Calculated results with some random noise added

approximate hybrid DFT (HSE06) run on zinc-blende GaSb (F-43m), Be on Ga's site next to a vacancy of Ga (remark: Be_Ga–v_Ga(-1) may not be converged) finished: Eb (positive means attraction) for Be_Ga′ + V_Ga′ + h⁺ -> (Be_Ga-V_Ga)′ = -0.28 eV
approximate hybrid DFT (HSE06) run on zinc-blende SiGe (F-43m), B on Si's site next to interstitial F, an ordered alloy (remark: B_Si–F_i(0) can rearrange into a lower defect; B_Si–F_i can rearrange into a lower defect; B_Si(-1) can rearrange into a lower defect; F_i(+1) can rearrange into a lower defect; F_i can rearrange into a lower defect) finished: Eb (positive means attraction) for EF at the VBM = 0.54 eV
approximate hybrid DFT (HSE06) run on low quartz (silica), boron-boron pair (B_Si–B_Si) (remark: the host may rearrange around B_Si–B_Si(0)) finished: Eb (positive means attraction) for B_Si× + B_Si× -> (B_Si-B_Si)× = 1.75 eV
approximate hybrid DFT (HSE06) run on rutile SnO2 (P42/mnm), Ta on Sn's site next to a vacancy of Sn (remark: Ta_Sn–v_Sn can rearrange into a lower defect; v_Sn(-4) may not be converged; v_Sn can rearrange into a lower defect) finished: Eb (positive means attraction) for Ta_Sn• + V_Sn′′′′ -> (Ta_Sn-V_Sn)′′′ = 2.82 eV
approximate hybrid DFT (HSE06) run on 4H-silicon carbide, fluorine-germanium pair (Fᵢ–Ge_Si) finished: Eb (positive means attraction) for Ge_Si× + Fᵢ′ -> (Ge_Si-Fᵢ)′ = 0.13 eV
approximate hybrid DFT (HSE06) run on cubic yttrium oxide, hydrogen-zirconium pair (Hᵢ–Zr_Y) finished: Eb (positive means attraction) for neutral pair from neutral constituents = 4.08 eV
approximate hybrid DFT (HSE06) run on MgO (Fm-3m), B on Mg's site next to a vacancy of Mg finished: Eb (positive means attraction) for neutral pair from neutral constituents = 6.58 eV
approximate hybrid DFT (HSE06) run on Si₂N₂O (disilicon dinitride oxide) (Cmc2₁, #36), vacancy-fluorine pair (V_O–F_O) (remark: the host may rearrange around F_O(0)) finished: Eb (positive means attraction) for neutral pair from neutral constituents = 0.01 eV
approximate hybrid DFT (HSE06) run on bixbyite indium oxide (Ia3̄, #206), hydrogen-zinc pair (Hᵢ–Zn_In) finished: Eb (positive means attraction) for EF at midgap = 0.98 eV
approximate hybrid DFT (HSE06) run on alpha-Al2O3 (R-3c), Cl on O's site next to Cl on O's site finished: Eb (positive means attraction) for EF at midgap = 0.07 eV
approximate hybrid DFT (HSE06) run on CaF₂ (calcium fluoride) (Fm3̄m, #225), fluorine-sodium pair (Fᵢ–Na_Ca) finished: Eb (positive means attraction) for EF at midgap = -0.3 eV
approximate hybrid DFT (HSE06) run on GaN (gallium nitride), beryllium-phosphorus pair (Beᵢ–P_N) (remark: the host may rearrange around P_N–Be_i(0)) finished: Eb (positive means attraction) for neutral pair from neutral constituents = 0.37 eV
approximate hybrid DFT (HSE06) run on HfO2 (Pca21), Al on Hf's site next to Sr on Hf's site (remark: the host may rearrange around Al_Hf–Sr_Hf(+3); the host may rearrange around Al_Hf(+1); the host may rearrange around Sr_Hf(+2)) finished: Eb (positive means attraction) for Fermi level at the host's own trapped hole's level = 0.92 eV
approximate hybrid DFT (HSE06) run on rutile germanium dioxide, vacancy-fluorine pair (V_Ge–F_O) (remark: F_O–v_Ge(+1) can rearrange into a lower defect; the host may rearrange around F_O–v_Ge(+1); F_O–v_Ge can rearrange into a lower defect; v_Ge(0) can rearrange into a lower defect; the host may rearrange around v_Ge(0); v_Ge can rearrange into a lower defect) finished: Eb (positive means attraction) for F_O• + V_Ge× -> (F_O-V_Ge)• = 1.36 eV
approximate hybrid DFT (HSE06) run on molybdenite (molybdenum disulfide) (P6₃/mmc, #194), vacancy-selenium pair (V_S–Se_S) finished: Eb (positive means attraction) for neutral pair from neutral constituents = 0.37 eV
approximate hybrid DFT (HSE06) run on Si (silicon), iron-carbon pair (Feᵢ–C_Si) finished: Eb (positive means attraction) for EF at the VBM = -0.06 eV
approximate hybrid DFT (HSE06) run on monoclinic gallium oxide, vacancy-germanium pair (V_O–Ge_Ga) (remark: Ge_Ga–v_O(+3) has rearranged away from the named sites) finished: Eb (positive means attraction) for EF at midgap = -0.61 eV
approximate hybrid DFT (HSE06) run on ordered Hf₀.₅Zr₀.₅O₂ (Pc, #7), magnesium-gallium pair (Mg_Hf–Ga_Hf), chemically ordered alloy (remark: the host may rearrange around Ga_Hf–Mg_Hf(+1); the host may rearrange around Mg_Hf(+1); a lower state of Mg_Hf(+1) may be missing) finished: Eb (positive means attraction) for Ga_Hf× + Mg_Hf• -> (Ga_Hf-Mg_Hf)• = 0.93 eV
approximate hybrid DFT (HSE06) run on monoclinic zirconia (P2₁/c, #14), titanium-scandium pair (Ti_Zr–Sc_Zr) (remark: the host may rearrange around Sc_Zr–Ti_Zr(+2); the host may rearrange around Sc_Zr(+1)) finished: Eb (positive means attraction) for Sc_Zr• + Ti_Zr• -> (Sc_Zr-Ti_Zr)•• = -0.28 eV
approximate hybrid DFT (HSE06) run on tetragonal strontium titanate, hydrogen-aluminum pair (Hᵢ–Al_Ti) (remark: sensitive to the host's soft mode; the perfect host can distort, which the reference lacks) finished: Eb (positive means attraction) for neutral pair from neutral constituents = 2.85 eV
approximate hybrid DFT (HSE06) run on diamond (carbon), silicon-silicon pair (Si_C–Si_C) finished: Eb (positive means attraction) for EF at midgap = -3.21 eV
approximate hybrid DFT (HSE06) run on ZnO (zinc oxide), indium-copper pair (In_Zn–Cu_Zn) finished: Eb (positive means attraction) for Cu_Zn× + In_Zn• -> (Cu_Zn-In_Zn)• = 0.2 eV
approximate hybrid DFT (HSE06) run on InGaZnO₄ (IGZO) (P2/m, #10), nitrogen-fluorine pair (N_O–F_O), chemically ordered alloy finished: Eb (positive means attraction) for F_O• + N_O× -> (F_O-N_O)• = -0.06 eV
approximate hybrid DFT (HSE06) run on AlN (aluminum nitride), calcium-beryllium pair (Ca_Al–Be_Al) finished: Eb (positive means attraction) for EF at midgap = -0.12 eV